(01-12) rhombohedral Co2Hf2N5Nb surface [#166] by ML-r²SCAN → E_ads(F) from r2SCAN -2.04 eV
(110) tetragonal B2Co5GaHf2 surface [#127] by an ML model of the study of adsorption in HSE06+D4 (starting from r²SCAN's structures) → energy change on chlorine adsorption using the HSE06 hybrid functional with Grimme's D4 dispersion -2.55 eV
(001) tetragonal IrNiSe2Y surface [#129] by an ML model of the study of adsorption in HSE06+D4 (starting from r²SCAN's structures) → adsorption energy E_ads of CO calculated using HSE06 with the D4 dispersion correction -0.83 eV
(170) orthorhombic LaRh3Sb surface [#63] by ML-r²SCAN → r2SCAN-calculated adsorption energy E_ads for OOH 2.37 eV
(021) orthorhombic Au3KSn3 surface [#59] by an ML model of the study of adsorption in HSE06+D4 (starting from r²SCAN's structures) → adsorption energy E_ads of OH calculated using HSE06 with the D4 dispersion correction -0.47 eV
(100) orthorhombic GeHf2O20Th7 surface [#65] by an ML model of the study of adsorption in HSE06+D4 (starting from r²SCAN's structures) → adsorption energy E_ads of NH3 calculated using HSE06 with the D4 dispersion correction -1.16 eV
(10-1) monoclinic O5ScYZr surface [#14] by ML-RPBE → DFT-RPBE adsorption energy E_ads of O 2.31 eV
Dy3Sc2Ge3 [P63/mcm], (11-20) surface by an ML model of the study of adsorption in HSE06 (starting from r²SCAN's structures) → DFT-HSE06 adsorption energy of atomic hydrogen -1.28 eV